Properties predicted by machine learning for possibly hypothetical materials

Ag$_2$CdSnS$_4$ (I$\bar{4}$2m), Ti$_\text{Cd}$ defect by ML-r²SCAN+rVV10 with HSE06 band edges (remark: further charges may be stable) -> trap level E$_t$ − E$_v$ (+/0) 1.13 eV
HfO$_2$ (Pca2$_1$), Al$_\text{Hf}$ defect by ML-r²SCAN with HSE06 band edges (remark: further charges may be stable) -> trap level E$_t$ − E$_v$ (+/0) 0.78 eV
BaMoO$_4$ (I4$_1$/a), F$_\text{O}$ defect by ML-r²SCAN with HSE06 band edges (remark: further charges may be stable) -> trap level E$_t$ − E$_v$ (+/0) 3.96 eV
Be$_2$Sn$_2$As$_3$P (C2), V$_\text{Sn}$ defect by ML-r²SCAN+rVV10 with HSE06 band edges (remark: further charges may be stable) -> trap level E$_t$ − E$_v$ (+/0) 0.09 eV